Q: What does ML-r2SCAN meta-GGA give for Ga3Zn2Sn (P4/mmm)?
A: The interband ε2 (1.5 eV) is 39.0.

Q: What does ML-r2SCAN meta-GGA give for monoclinic Fe4NiGa (C2/m)?
A: The interband ε2 (1.5 eV) is 20.8.

Task: estimate the ML-r2SCAN meta-GGA result for tetragonal Pd6PtAl (P4/mmm).
Answer: interband ε2 (1.5 eV) 27.8

Task: estimate the ML-r2SCAN meta-GGA result for orthorhombic Ta2Ir3Rh3 (Pmmm).
Answer: interband ε2 (1.5 eV) 27.7

Task: estimate the ML-r2SCAN meta-GGA result for monoclinic YRhGe3 (P2/m).
Answer: interband ε2 (1.5 eV) 17.7

Task: estimate the ML-r2SCAN meta-GGA result for tetragonal NaRuZr6 (P4/mmm).
Answer: interband ε2 (1.5 eV) 29.3

Q: What does ML-r2SCAN meta-GGA give for orthorhombic Nb4C2As (Cmcm)?
A: The interband ε2 (1.5 eV) is 30.9.

Task: estimate the ML-r2SCAN meta-GGA result for cubic ordered MnCd0.5Zn0.5 (Fm-3m).
Answer: interband ε2 (1.5 eV) 16.4

Task: estimate the ML-r²SCAN+rVV10 result for monoclinic Ni5P2Au (Pm).
Answer: interband ε2 (1.5 eV) 23.6

Task: estimate the ML-r2SCAN meta-GGA result for monoclinic Si9Mo12OsW2 (C2/m).
Answer: interband ε2 (1.5 eV) 34.1

Q: What does ML-r²SCAN+rVV10 give for PdRu2Se2S4 (C2/m)?
A: The interband ε2 (1.5 eV) is 15.7.

Task: estimate the ML-r2SCAN meta-GGA result for orthorhombic BrRhFePd (Pmmm).
Answer: interband ε2 (1.5 eV) 26.4